Note: every value here is a machine-learned estimate of the named method's result; none was calculated or measured. Some random noise has been added.

We report the ML-estimated HSE06 E_b for neutral pair from neutral constituents (> 0 is attractive) for H on As's site next to interstitial O in zinc-blende AlAs (F-43m) as about 3.3 eV.
Within the ML-estimated r2SCAN+rVV10 approximation, the work of separation (relaxed, with the impurity staying on whichever surface gives the lower energy) for Cr(110) on α-cristobalite-structured SiO₂(111) with 1/4 ML of H between them (remark: this method failed a lab check: a work of adhesion's change between two substrates) takes the value 1.0 J/m2.
The ML-estimated HSE06 data give the capture energy (drop in energy on adding one neutral interstitial to the neutral cluster) for the Ru interstitial attached to a vacancy with two Zn on neighbouring lattice sites in diamond cubic Si (Fd-3m) as 2.91 eV.
When the complex formed by Hf in an interstitial position and Cr substituting for Zr in monoclinic O₂Zr (P2₁/c) is treated with ML-estimated HSE06, the complex binding energy for neutral defects (energy cost of separating the pair) is about 6.1 eV.
ML-estimated HSE06 predicts the binding energy Eb (neutral pair from neutral constituents, > 0 is attractive) for Ba on Sn's site next to interstitial Co in alpha-SnO (P4/nmm) to be 0.34 eV.
The binding energy (> 0 is attractive) for neutral defects for the Ru_Si-Re_Ge associate in zincblende SiGe (an ordered alloy), according to ML-estimated HSE06, is 1.0 eV.
For VSi₂ (CrSi2 type) on Ge(110) with Ru at an interstitial site at the interface (remark: an idealized interface), the segregation energy (final minus initial energy as the dopant leaves the semiconductor interior for the best interface site) at the ML-estimated r²SCAN level of theory is -3.11 eV.
For Mo(110) on BaO-terminated BaTiO₃(001) with 3.2 atoms of Ti per square nanometre between them (remark: this method failed a lab check: a work of adhesion's change between two substrates), ML-estimated r2SCAN+rVV10 gives the work of separation (relaxed separated slabs minus the joined interface, per unit area, with the impurity on its preferred side) as 1.5 J/m2.
With the ML-estimated HSE06 functional, the E$_{bind}$ (> 0 is attractive) for neutral defects for the ($\mathrm{As_{O}}$–$\mathrm{Co_{Sc}}$) defect complex in C-type Sc$_2$O$_3$ works out to about 2.1 eV.
Our ML-estimated HSE06 estimate of the binding energy of the added interstitial for interstitial Sc held at a dopant-vacancy complex of composition ZnV in diamond cubic Si (Fd-3m) (remark: all defects neutral) is 3.5 eV.
[ML-estimated HSE06] The binding energy (positive if they attract) (between neutral defects) for As on O's site next to N on O's site in alpha-SnO (P4/nmm) is -0.2 eV.
Going by ML-estimated r2SCAN+rVV10, the relaxed interfacial work of separation for Pd(111) in contact with IrO₂(110) across an interface containing 3/4 ML of Cl (remark: this method has passed no lab check, and failed one on pairs that react) should be about 1.64 J/m2.
Our ML-estimated r²SCAN estimate of the segregation energy (final minus initial energy as the dopant leaves the semiconductor interior for the best interface site) for ErSi on Si(110) with a single S interstitial at the interface (remark: an idealized interface) is about -2.5 eV.
The ML-estimated r2SCAN+rVV10 data give the relaxed film-substrate work of separation for an overlayer of Mo(110) on Mo₂C(101) with an amount of B equivalent to 0.92 ML at the buried interface (remark: this method has passed no lab check, and failed one on pairs that react) as 5.13 J/m2.
Next is the Ca(111)/Ti-terminated Ti₂AlC(0001) interface with C at a dose of 1.2e15 cm^-2 (remark: this method has passed no lab check, and failed one on pairs that react), where ML-estimated r2SCAN+rVV10 puts the relaxed film-substrate work of separation at 3.36 J/m2.
The table lists the ML-estimated r²SCAN segregation energy (negative when the best interface site is more stable than a site inside the semiconductor) for Te substituting for Si at an interface site in the Zr₂Cu/Si(111) stack (remark: an idealized interface) as -1.9 eV.
We report the ML-estimated r2SCAN+rVV10 interfacial work of separation (both surfaces relaxed, impurity retained by the one that binds it more strongly) for the Sb(0001)/La₂O₃(0001) boundary decorated with an amount of S equivalent to 1.86 ML (remark: this method failed a lab check: a work of adhesion's change between two substrates) as 0.3 J/m2.
